Properties predicted by machine learning for known or invented materials

Calculations on the GaAs/In$_{0.3125}$Al$_{0.3125}$Ga$_{0.375}$As heterojunction on In$_{0.4375}$Ga$_{0.5625}$P(001) with ML-HSE06 with spin–orbit coupling (remark: this method failed a lab check) yield a valence band offset of the first layer with respect to the second layer of 0.04 eV.

With ML-HSE06 with spin–orbit coupling, we obtain for the GaAs$_{0.5625}$Sb$_{0.4375}$/In$_{0.875}$Ga$_{0.125}$As$_{0.4375}$P$_{0.5625}$ heterojunction on InP(001) (remark: this method failed a lab check) a valence band offset of the first layer with respect to the second layer of 0.54 eV.